cadmium metavanadate in C2/m, no. 12, native O interstitial / ML-r²SCAN with HSE06 band edges (remark: further charges may be stable) / (0/+) defect level above the top of the valence band: 1.36 eV
KCuScSe₃ in P2₁/m, no. 11 / ML-r²SCAN+rVV10 / ΔH_f: -1.28 eV atom⁻¹
BaS(100) (Fm3̄m)/BaO₂(001) (I4/mmm) heterointerface / ML-r²SCAN+rVV10 with HSE06 band edges / hole barrier from BaS into BaO₂: 0.80 eV
RbLa(SeO₃)₂ in R3̄m, no. 166, (0001) slab / ML-r2SCAN / specific surface energy: 0.22 J/m2
Y₂Cr₃Cu₅Rh₅Se₂₀ in Pmm2, no. 25 / ML-r2SCAN / bare plasma frequency ω_pl: 1.41 eV
CaZn3Cd5Te2Se3O4 in P-1 / ML-r²SCAN+rVV10 / estimated band gap E_g: 0.89 eV
glassy Zr₆₆Hf₃₄ (at.%) / ML-r2SCAN (remark: a learned potential made the glass; the modulus is about 15% above a fully relaxed glass's) / Young's modulus: 71 GPa
Sr₃CaCuNi₃Sb₄ in Pmmn, no. 59 / ML-r2SCAN / modulus of rigidity (G): 33.5 GPa